Estimated by a model fitted to DFT

{"formula": "orthorhombic FeAl3Si2(110) deposited on rhombohedral KLaTe2(01-12)", "xc": "ML-predicted r²SCAN+rVV10", "remark": "this method failed a lab check: work of separation", "work of separation [J/m²]": 0.7}
{"formula": "Heusler Co2FeGa(100) deposited on fcc Al(100)", "xc": "ML-predicted r²SCAN+rVV10", "work of separation [J/m²]": 4.8}